Task: estimate the ML-r²SCAN result for ordered BaCaMg0.5Zn0.5P3 (Pmm2).
Answer: unscreened free-electron (Drude) plasma energy 2.0 eV

Task: estimate the ML-r²SCAN result for Ti4In4ReTe7 (Fmmm).
Answer: magnetization M 0.00 μB/atom

Q: What does ML-r2SCAN+rVV10 give for Sr3Mg13Cu3Rh (Pmma)?
A: The spectral width of the indefinite-permittivity range is 0.00 eV.

Task: estimate the ML-r²SCAN result for CdAlSbO (P1).
Answer: cohesive energy of the solid 3.7 eV/atom

Task: estimate the ML-r2SCAN+rVV10 result for FrNpSe2 (P63/mmc).
Answer: E(next same-spin CB) − E(lowest CB) 0.2 eV

Q: What does ML-HSE give for Na2Cd(CO3)2 (R-3m)?
A: The double refraction is 0.20.

Q: What does ML-r²SCAN give for Sn8IrW7O32 (P1)?
A: The hole Fröhlich coupling constant is 4.

Q: What does ML-r²SCAN give for Ti2SnN (I422)?
A: The optical reflectivity R at 650 nm is 51 %.